Calculated results with some random noise added

1. zincite (zinc oxide), (Li$_{Zn}$–Li$_{Zn}$) defect complex: approximate HSE06 E$_{c}$ − ε(-1/-2) 1.69 eV
2. 4H-silicon carbide, (S$_{C}$–S$_{C}$) defect complex: approximate HSE06 E$_{c}$ − ε(+1/0) 0.27 eV
3. diamond cubic silicon (Fd$\bar{3}$m, No. 227), (Au$_{Si}$–Sb$_{Si}$) defect complex: approximate HSE06 (remark: at or just beyond a band edge in HSE06) E$_{c}$ − ε(-1/-2) -0.13 eV
4. HZO (HfZrO$_{4}$) (Pc, No. 7), (C$_{O}$–Si$_{Hf}$) defect complex, an ordered alloy: approximate HSE06 E$_{c}$ − ε(+4/+2) 2.18 eV
5. rhombohedral perovskite lanthanum aluminate, (F$_{O}$–V$_{La}$) defect complex: approximate HSE06 E$_{c}$ − ε(+1/0) 5.49 eV